At the ML-r2SCAN with HSE06 band edges level, an YRh₂/GaN(0001) Schottky junction (remark: this method failed a lab check) shows a Schottky barrier to the conduction band of 1.25 eV.
According to ML-r2SCAN+rVV10, the (113) face of LiPbF₃ (No. 99) has a surface energy per unit area of 0.61 J m-2.
At the ML-r²SCAN level, Yb₂ZnOsO₆ (No. 12) shows a predicted bandgap of 0.00 eV.
According to ML-r2SCAN+rVV10, Pb₃CdI₈ (No. 166) has a CBM effective mass of 0.44 m_0.
According to ML-r²SCAN, ZnV2O6 (C2/c) has a CBM effective mass of 3.8 m_0.
According to ML-r2SCAN+rVV10, Pd(001) on a MnP-type PtSi(210) substrate (remark: this method failed a lab check) has a work of separation W_sep of 3.68 J m-2.
According to ML-r²SCAN, Si₂₉.₁Sr₆.₄O₆₄.₅ glass (remark: a learned potential made the glass) has a formation energy of -2.99 eV atom⁻¹.
At the ML-r²SCAN level, La2Ni3BSi4 (P-4m2) shows a modulus of rigidity (G) of 80 GPa.
At the ML-r²SCAN level, BaIn2GeSe5 (Pban) shows a K0 of 33.1 GPa.
At the ML-r²SCAN level, Si at infinite dilution in Bi (elemental bismuth) (No. 227) shows an E_sol relative to the pure solute element of 1.15 eV.
At the ML-r2SCAN+rVV10 level, a bcc Nb(110)/A15 Nb₃Te(110) stack (remark: this method failed a lab check) shows a work of separation W_sep of 4.25 J m-2.
At the ML-PBEsol level, the (01-15) face of Zr₂Pd₃ (No. 166) shows a work function of 3.97 eV.